C2/c Y2MoO6(100) on P4mm BaTiO3(100)
functional: ML-r2SCAN+rVV10 with HSE06 band edges
valence band discontinuity ΔEv (positive if higher in Y2MoO6): 0.4 eV

cubic Ar(100)/cubic PbTiO3(100)
functional: ML-r2SCAN+rVV10 with HSE06 band edges
valence band discontinuity ΔEv (positive if higher in Ar): -5.1 eV

orthorhombic GeSe(100)/tetragonal LaSF(001)
functional: ML-r2SCAN+rVV10 with HSE06 band edges
valence band discontinuity ΔEv (positive if higher in GeSe): 1.9 eV

trigonal SnSe2(0001)/tetragonal CuBS2(101)
functional: ML-r2SCAN+rVV10 with HSE06 band edges
valence band discontinuity ΔEv (positive if higher in SnSe2): -0.4 eV

orthorhombic ZnCl2(010)/monoclinic BiVO4(010)
functional: ML-r2SCAN+rVV10 with HSE06 band edges
valence band discontinuity ΔEv (positive if higher in ZnCl2): -0.4 eV

cubic HoAuSn(110)/trigonal Hf2N2S(0001)
functional: ML-r2SCAN+rVV10 with HSE06 band edges
remark: 4f levels left out
valence band discontinuity ΔEv (positive if higher in HoAuSn): 1.7 eV

tetragonal HfSiO4(101)/rhombohedral GeTe(11-20)
functional: ML-r2SCAN+rVV10 with HSE06 band edges
valence band discontinuity ΔEv (positive if higher in HfSiO4): -3.3 eV

cubic PbSe(100)/trigonal HfS2(0001), lattice match 2
functional: ML-r2SCAN+rVV10 with HSE06 band edges
valence band discontinuity ΔEv (positive if higher in PbSe): 1.7 eV

Pnma CaSnO3(100) on Fm-3m MgO(100)
functional: ML-r2SCAN+rVV10 with HSE06 band edges
valence band discontinuity ΔEv (positive if higher in CaSnO3): -0.9 eV

rhombohedral RbTbSe2(11-20)/hexagonal MoTe2(0001)
functional: ML-r2SCAN+rVV10 with HSE06 band edges
remark: 4f levels left out
valence band discontinuity ΔEv (positive if higher in RbTbSe2): -0.1 eV

cubic SrO(100)/cubic Ge(110), lattice match 2
functional: ML-r2SCAN+rVV10 with HSE06 band edges
valence band discontinuity ΔEv (positive if higher in SrO): -2.5 eV

Cc BiScO3(010) on P63/mmc InSe(0001), fit 2
functional: ML-r2SCAN+rVV10 with HSE06 band edges
valence band discontinuity ΔEv (positive if higher in BiScO3): -1.2 eV

trigonal PtS2(0001)/orthorhombic BaAu2P4(001)
functional: ML-r2SCAN+rVV10 with HSE06 band edges
valence band discontinuity ΔEv (positive if higher in PtS2): -0.3 eV

tetragonal AlInAs2(112) [zincblende (110)]/tetragonal Cu2CdSnTe4(001)
functional: ML-r2SCAN+rVV10 with HSE06 band edges
valence band discontinuity ΔEv (positive if higher in AlInAs2): -0.5 eV

tetragonal Sr4As2O(001)/cubic Si(110)
functional: ML-r2SCAN+rVV10 with HSE06 band edges
valence band discontinuity ΔEv (positive if higher in Sr4As2O): -0.6 eV

cubic PbS(100)/rhombohedral InSe(0001)
functional: ML-r2SCAN+rVV10 with HSE06 band edges
valence band discontinuity ΔEv (positive if higher in PbS): 1.2 eV